These calculated values have been blurred a little, so none is exact.

The predicted transition level above valence band (+1/0) for a boron–boron defect pair (B_C–B_Si) in 4H-silicon carbide (#186) (remark: at or just beyond a band edge in HSE06), using approximate HSE06 hybrid DFT, is 0.08 eV.
Based on approximate r2SCAN meta-GGA, the transition level above valence band (+2/+1) for a titanium–vacancy defect pair (Ti_Hf–V_Hf) in hafnon (hafnium silicate) (remark: the host may rearrange around Ti_Hf–v_Hf(+2); the host may rearrange around Ti_Hf–v_Hf(+1)) is estimated at about -0.51 eV.
At the approximate r2SCAN meta-GGA level, the transition level above valence band (-1/-2) for a niobium–hydrogen defect pair (Nb_Zr–H_i) in monoclinic zirconia is 4.14 eV.
The transition level above valence band (+2/+1) obtained with approximate r2SCAN meta-GGA for a fluorine–nitrogen defect pair (F_O–N_O) in cubic scandium oxide (#206) is about 0.85 eV.
[approximate PBE0] The transition level above valence band (0/-1) for Ta on Hf's site next to Y on Hf's site in HfO2 (Pca21) is 6.12 eV.
